rhombohedral Sc16Ni3Ca5 (space group R3m)
functional: ML-r²SCAN
incompressibility: 44.9 GPa

P63mc ZnO(10-10)/P42/mnm SnO2(100) heterojunction
functional: ML-r2SCAN+rVV10 with HSE06 band edges
VBO (ZnO − SnO2): 1.04 eV